All values below are estimates from a machine-learned model of what the named method would give, not calculations or measurements. Some random noise has been added.

Entry for an extra Al atom between lattice sites at the interface of Y on Si(100) (remark: an idealized interface): ML-predicted r2SCAN segregation energy (dopant energy at the best interface site minus that inside the semiconductor) = -2.20 eV.
The ML-predicted r2SCAN data give the minimum segregation energy (interface minus semiconductor interior, at the most favourable site) for the Os/Si(111) heterointerface hosting the Ta interstitial (remark: an idealized interface) as -3.24 eV.
Density functional theory with ML-predicted HSE06 puts the E_bind (> 0 is attractive) for neutral pair from neutral constituents for W_Si-Niᵢ in 4H-SiC at about 2.89 eV.
According to ML-predicted HSE06, the pair binding energy (energy released on pairing) for neutral defects for Cu on Ti's site next to Mo on Ti's site in rutile TiO2 (P42/mnm) equals about 1.6 eV.
The incremental binding energy (separate cluster and interstitial minus the combined complex, all neutral) that ML-predicted HSE06 assigns to a complex of one vacancy and two In on adjoining lattice sites in diamond cubic Si (Fd-3m, No. 227) with one Pt atom in an interstitial position attached is 3.04 eV.
ML-predicted r2SCAN | interstitial Au in the interfacial region of AuCu/Si(100) (remark: an idealized interface) | segregation energy (negative when the best interface site is more stable than a site inside the semiconductor) | -1.4 eV
We report the ML-predicted HSE06 association energy for neutral pair from neutral constituents (positive if bound) for a pair made of tantalum incorporated on the germanium sublattice and zirconium at an interstitial site in zinc-blende SiGe (F-43m, alloy in an ordered configuration) as 1.8 eV.
